the Hf₅Ge₃/Ge (111) metal-semiconductor junction was studied in ML-r2SCAN with HSE06 band edges (remark: this method failed a lab check), where its electron Schottky barrier equals 0.6 eV.
Within ML-r2SCAN, the (130) surface of BaRh2Zn3 (Cmcm) is found to have an E_surf of 1.0 J m-2.
NiMoTi₂(331) surface (Fm-3m) was studied in ML-r2SCAN, where its E_surf equals 2.6 J m-2.
Within ML-PBEsol, Tc3Ge (Fm-3m) is found to have a ρ(300 K) of 26 micro-ohm cm.